Estimated by a model fitted to DFT

{"compound": "WS2", "space_group": "P63/mmc", "system": "migration of interstitial chlorine, bulk 2H, charge +1", "method": "surrogate r2SCAN", "diffusion barrier [eV]": 0.86}
{"compound": "wurtzite BeO", "system": "S on O moving with a neighbouring V_O with charge +2", "method": "surrogate HSE06", "kinetic barrier to long-range diffusion [eV]": 2.65}
{"compound": "MgO", "system": "Ni in interstitial configuration in charge state +1, rock-salt", "method": "ML-estimated r2SCAN", "diffusion barrier [eV]": 0.29}
{"compound": "bulk hexagonal BN", "system": "interstitially diffusing Re in charge state +3", "method": "estimated r2SCAN", "long-range migration barrier [eV]": 0.89}
{"compound": "Si", "system": "N on interstitial sites in charge state 0, diamond-cubic", "method": "ML-predicted r2SCAN", "long-range migration barrier [eV]": 1.06}
{"compound": "ZnSe", "space_group": "F-43m", "system": "mobile interstitial Al in the -1 charge state, zinc-blende", "method": "surrogate r2SCAN", "migration energy [eV]": 0.97}
{"compound": "CaF2", "space_group": "Fm-3m", "system": "interstitial Si atom [0], fluorite-type", "method": "surrogate HSE06", "diffusion barrier [eV]": 0.81}
{"compound": "SiGe", "system": "interstitial Ni atom carrying total charge +1, ordered zinc-blende", "method": "estimated HSE06", "migration barrier [eV]": 0.31}